Surrogate-model predictions

ML-predicted r²SCAN+rVV10 predicts that a TiGe2(111)/NiS(11-20) junction has a work of separation of 1.38 J/m².

ML-predicted r²SCAN+rVV10 gives I4/mmm TaNi2(110) on P-3m1 SiTe2(0001) a work of separation of 2.45 J/m².

ML-predicted r²SCAN+rVV10 predicts that a Nb5Si3(100)/Na(110) junction has a work of separation of 1.26 J/m².

ML-predicted r²SCAN+rVV10 gives a ZnAl2S4(110)/cubic ZrO2(110) junction a work of separation of 0.87 J/m².

ML-predicted r²SCAN+rVV10 gives Ta(110)/YB-ended YB2(11−21) (remark: this method has passed no lab check, and failed one on pairs that react) a work of separation of 4.01 J/m².

ML-predicted r²SCAN+rVV10 gives a Pd7Se2(10-1)/NaCl(100) junction (remark: this method failed a lab check: work of separation) a work of separation of 0.56 J/m².

ML-predicted r²SCAN+rVV10 predicts that a Ba3TiS5(001)/ScF3(100) junction has a work of separation of 1.05 J/m².

ML-predicted r²SCAN+rVV10 gives Au(001)/MgO(110) (remark: this method failed a lab check: a work of adhesion's change between two substrates) a work of separation of 1.38 J/m².

ML-predicted r²SCAN+rVV10 predicts that Fm-3m TiC(100) on P6/mmm ZrB2(10-11) has a work of separation of 2.93 J/m².

ML-predicted r²SCAN+rVV10 predicts that a WN(0001)/Mg2NF(100) junction (remark: this method failed a lab check: work of separation) has a work of separation of 2.38 J/m².

ML-predicted r²SCAN+rVV10 gives P63/mmc Hf(10-10) on I4/mmm NbGa3(001) a work of separation of 3.85 J/m².

ML-predicted r²SCAN+rVV10 predicts that RuAl(110)/V-ended SrVO3(001) (remark: this method has passed no lab check, and failed one on pairs that react) has a work of separation of 1.92 J/m².

ML-predicted r²SCAN+rVV10 gives a V(110)/NbGe2(10-10) junction a work of separation of 4.03 J/m².

ML-predicted r²SCAN+rVV10 predicts that a V3Ge(110)/Ti2InN(0001) junction has a work of separation of 4.23 J/m².

ML-predicted r²SCAN+rVV10 gives an YbPd(110)/MnPt(101) junction a work of separation of 2.59 J/m².

ML-predicted r²SCAN+rVV10 predicts that a PtSb(10-10)/InGaP2(001) [zincblende (100)] junction (remark: this method failed a lab check: work of separation) has a work of separation of 1.22 J/m².

ML-predicted r²SCAN+rVV10 predicts that Cr(110)/LaInO3(010) (remark: this method failed a lab check: a work of adhesion's change between two substrates) has a work of separation of 3.03 J/m².

ML-predicted r²SCAN+rVV10 predicts that a V3B4(001)/Cs2P3(001) junction (remark: this method failed a lab check: work of separation) has a work of separation of 0.26 J/m².

ML-predicted r²SCAN+rVV10 predicts that a MnGa(001)/MnPt(001) junction has a work of separation of 4.27 J/m².

ML-predicted r²SCAN+rVV10 predicts that a Zr3Al3C5(0001)/Pt2B(10-10) junction has a work of separation of 3.36 J/m².

ML-predicted r²SCAN+rVV10 predicts that Im-3m Na(111) on I4/mmm Ba2SnO4(001) (remark: this method failed a lab check: work of separation) has a work of separation of 0.6 J/m².

ML-predicted r²SCAN+rVV10 predicts that a NiSi2(111)/CuAlSe2(101) junction (remark: this method failed a lab check: work of separation) has a work of separation of 1.1 J/m².

ML-predicted r²SCAN+rVV10 gives a Ge3N4(10-10)/AlInP2(100) [zincblende (110)] junction a work of separation of 2.33 J/m².

ML-predicted r²SCAN+rVV10 gives Pnma IrSi(101) on Cmce Ga(001) a work of separation of 2.12 J/m².